| Crystal | Space group | Functional | Modulus of elasticity in shear [GPa] |
|---|---|---|---|
| CsRbSc$_{6}$Se$_{5}$S$_{5}$ | C2/c | ML-r2SCAN+rVV10 | 24.3 |